# A fitted model's guesses for known or invented materials (not simulated directly)

compound; space group; theory; result
CuMg31V15WO72; P3; ML-HSE; high-frequency dielectric constant ε∞ 4.02
C16H12CdN6O4; C2/c; ML-r2SCAN and r2SCAN+rVV10; high-frequency dielectric constant ε∞ 2.99
Pb2BiVO6; Cmc2_1; ML-r²SCAN; high-frequency dielectric constant ε∞ 5.04
YAlSeS2; Cmc2_1; ML-HSE; high-frequency dielectric constant ε∞ 4.91
strontium orthogermanate (Sr2GeO4); R-3; ML-HSE; high-frequency dielectric constant ε∞ 2.86
NiFe2Cl6; C2/m; ML-r2SCAN+U+rVV10 and HSE06; high-frequency dielectric constant ε∞ 3.44
Ca3ZnSi2O8; P61; ML-r2SCAN+U; high-frequency dielectric constant ε∞ 3.00
SrPd4O8; R-3m; ML-HSE06, on the structure from r2SCAN+U; high-frequency dielectric constant ε∞ 5.66
HgZnAsI; Pna2_1; ML-r²SCAN; electronic dielectric permittivity εel (r2SCAN meta-GGA) 7.00
ordered Mg0.2Zn0.8O; Cmc2_1; ML-r2SCANh; high-frequency dielectric constant ε∞ 3.61
LaZrO2N; Pnma; ML-HSE; high-frequency dielectric constant ε∞ 5.77
CaInNbO5; C2/c; ML-HSE; high-frequency dielectric constant ε∞ 3.91
Ca4Mg3F14; P-62m; ML-HSE; high-frequency dielectric constant ε∞ 2.14
Tl2ZrO3; Pnma; ML-HSE; high-frequency dielectric constant ε∞ 5.37
PbSnTe2; R3m; ML-r²SCAN; high-frequency dielectric constant ε∞ 20.4
Tb2Ni2Ge2Sb2S9; P-1; ML-HSE; high-frequency dielectric constant ε∞ 9.1